Estimates for ideal, clean interfaces

## P63/mmc La(0001) on Pmc21 ScAlN2(010) [wurtzite (10-10)]
ML-r2SCAN+rVV10 results
remark: this method failed a lab check: work of separation
W_sep: 2.1 J m⁻²

## P63/mmc Ti2AlN(0001) on Pm-3m PrCd(111)
ML-r2SCAN+rVV10 results
W_sep: 2.7 J m⁻²

## Pmmn copper germanide (001) deposited on Cmcm zirconium digermanide (010)
ML-r2SCAN+rVV10 results
W_sep: 2.6 J m⁻²

## I4/mmm Hf3Te2(001) on F-43m CdS(100)
ML-r2SCAN+rVV10 results
remark: this method failed a lab check: work of separation
W_sep: 0.3 J m⁻²

## P-3m1 Hf2N2S (0001) deposited on R-3m Ba3Nb2O8 (0001)
ML-r2SCAN+rVV10 results
W_sep: 0.5 J m⁻²

## C2/c Cu6Sn5 (110) deposited on Fm-3m scandium nitride (100)
ML-r2SCAN+rVV10 results
remark: this method failed a lab check: work of separation
W_sep: 1.4 J m⁻²

## iron (110) in contact with Ta-ended 211 MAX-type Ta2AlC (0001)
ML-r2SCAN+rVV10 results
remark: this method has passed no lab check, and failed one on pairs that react
W_sep: 5.1 J m⁻²

## Fm-3m Th(100) on R-3m KTbS2(10-14)
ML-r2SCAN+rVV10 results
remark: this method failed a lab check: work of separation
W_sep: 1.4 J m⁻²

## Pm-3m HfIr3 (111) deposited on P6/mmm NbAu2 (10-10)
ML-r2SCAN+rVV10 results
W_sep: 5.7 J m⁻²

## Pm-3m YbIn (110) deposited on R-3m molybdenum diboride (10-11)
ML-r2SCAN+rVV10 results
W_sep: 3.1 J m⁻²

## Fm-3m dirhodium phosphide (110) deposited on Cmcm scandium monogermanide (111)
ML-r2SCAN+rVV10 results
W_sep: 2.6 J m⁻²

## P4/mbm Hf3Ge2 (110) deposited on Fm-3m cobalt disilicide (111)
ML-r2SCAN+rVV10 results
W_sep: 3.6 J m⁻²

## P6/mmm YGa2 (10-11) deposited on Pm-3m ZrIr3 (110)
ML-r2SCAN+rVV10 results
W_sep: 4.4 J m⁻²

## P-62m palladium silicide (0001) deposited on Imma Ca3GeO (110)
ML-r2SCAN+rVV10 results
remark: this method failed a lab check: work of separation
W_sep: 2.2 J m⁻²

## silver (001) in contact with rhombohedral trifluoride-type aluminum fluoride (10−10)
ML-r2SCAN+rVV10 results
remark: this method failed a lab check: a work of adhesion's change between two substrates
W_sep: 0.3 J m⁻²

## Pm-3m MgPd (110) deposited on Im-3m niobium (110)
ML-r2SCAN+rVV10 results
W_sep: 3 J m⁻²

## R-3m RbDyO2 (0001) deposited on Fm-3m magnesium oxide (100)
ML-r2SCAN+rVV10 results
W_sep: 0.2 J m⁻²

## R-3 Mo3Te4 (01-12) deposited on I-42d cadmium germanium arsenide (110)
ML-r2SCAN+rVV10 results
remark: this method failed a lab check: work of separation
W_sep: 0.6 J m⁻²

## Fd-3m LuRh2 (110) deposited on P-3m1 dititanium oxide (0001)
ML-r2SCAN+rVV10 results
W_sep: 5.3 J m⁻²

## P-3m1 MgO2H2 (0001) deposited on F-43m gallium antimonide (111)B
ML-r2SCAN+rVV10 results
W_sep: 0.5 J m⁻²

## P4/nmm LaOCl(001) on Fm-3m SrF2(111)
ML-r2SCAN+rVV10 results
W_sep: 0.3 J m⁻²

## cerium (111) in contact with Ta-ended ε-Fe2N-type ditantalum nitride (0001)
ML-r2SCAN+rVV10 results
remark: this method has passed no lab check, and failed one on pairs that react
W_sep: 3.5 J m⁻²

## I4/mmm NbPd3 (001) deposited on Fm-3m nickel disilicide (111)
ML-r2SCAN+rVV10 results
W_sep: 3.6 J m⁻²

## P-3m1 Sc2C(0001) on I4/m Ti5Se4(110)
ML-r2SCAN+rVV10 results
W_sep: 1.7 J m⁻²